Estimates from a network trained on simulations (not calculations):

AlZrLiOx glass (Al:Zr:Li = 62:21:17)
functional: ML-r²SCAN with HSE06's shift
remark: a learned potential made the glass; this method failed a lab check
predicted Tauc gap: 5.6 eV

La2CuZn (space group P4/mmm)
functional: ML-r²SCAN
formation energy: -0.2 eV/atom

La2Mg2Ge3 (space group Imma)
functional: ML-r²SCAN+rVV10
predicted bandgap: 0.0 eV

I4mm Pb2ZrTiO6(110) [perovskite (100)] on F-43m AlAs(110)
functional: ML-r²SCAN+rVV10 with HSE06 band edges
band offset VBM(Pb2ZrTiO6) − VBM(AlAs): -2.1 eV

Na2In2SiSe6 (space group Cc), temperature: 300 K
functional: ML-r²SCAN+rVV10
isotopically pure lattice thermal conductivity: 0.5 W m-1 K-1

Al-Mg-O-N glass (cation ratio Al:Mg = 63:37, N/(N+O) = 0.22)
functional: ML-r²SCAN+rVV10
remark: a learned potential made the glass
density ρ: 3.0 g/cc

CsAg2VO4 (space group I-42d), v_Ag center
functional: ML-r²SCAN with HSE06 band edges
remark: further charges may be stable
(0/-1) acceptor level above the valence band: 0.6 eV

Ti3Ag2C2 (space group R-3m)
functional: ML-r²SCAN, quasi-harmonic to first order
direction-averaged linear expansion coefficient α_L(300 K) computed with the r2SCAN functional: 10 10⁻⁶/K